Formula  Method  Remark  Result
interface of Ga<sub>0.6875</sub>Al<sub>0.3125</sub>P with In<sub>0.25</sub>Al<sub>0.5</sub>Ga<sub>0.25</sub>P on a (110) Ge substrate  ML-HSE06 + SOC  this method failed a lab check  CBO (In<sub>0.25</sub>Al<sub>0.5</sub>Ga<sub>0.25</sub>P − Al<sub>0.3125</sub>Ga<sub>0.6875</sub>P) 0.0 eV
Al0.3125Ga0.6875As0.625P0.375/Al0.75Ga0.25As on GaAs0.375P0.625(001)  ML-HSE06 + SOC  this method failed a lab check  CBO (Al<sub>0.75</sub>Ga<sub>0.25</sub>As − Al<sub>0.3125</sub>Ga<sub>0.6875</sub>As<sub>0.625</sub>P<sub>0.375</sub>) -0.2 eV
interface of Ge<sub>0.78125</sub>Si<sub>0.21875</sub> with Ge<sub>0.09375</sub>Si<sub>0.90625</sub> on a (001) Ge substrate  ML-HSE06 + SOC  this method failed a lab check  CBO (Si<sub>0.90625</sub>Ge<sub>0.09375</sub> − Si<sub>0.21875</sub>Ge<sub>0.78125</sub>) -0.7 eV
In0.5Al0.5As/AlAs0.5Sb0.5 on GaSb(001)  ML-HSE06 + SOC  this method failed a lab check  CBO (AlAs<sub>0.5</sub>Sb<sub>0.5</sub> − In<sub>0.5</sub>Al<sub>0.5</sub>As) 0.4 eV
In0.8125Al0.125Ga0.0625P/GaSb on InP(110)  ML-HSE06 + SOC  this method failed a lab check  CBO (GaSb − In<sub>0.8125</sub>Al<sub>0.125</sub>Ga<sub>0.0625</sub>P) 0.3 eV
interface of MgSe with Al<sub>0.0625</sub>In<sub>0.9375</sub>P on a (001) GaSb substrate  ML-HSE06 + SOC  this method failed a lab check  CBO (In<sub>0.9375</sub>Al<sub>0.0625</sub>P − MgSe) -0.8 eV
AlAs/In0.4375Ga0.5625As0.75P0.25 on GaAs0.125P0.875(110)  ML-HSE06 + SOC  this method failed a lab check  CBO (In<sub>0.4375</sub>Ga<sub>0.5625</sub>As<sub>0.75</sub>P<sub>0.25</sub> − AlAs) 0.1 eV
interface of Ge with Al<sub>0.8125</sub>In<sub>0.1875</sub>As on a (001) Si substrate  ML-HSE06 + SOC  this method failed a lab check  CBO (In<sub>0.1875</sub>Al<sub>0.8125</sub>As − Ge) -0.2 eV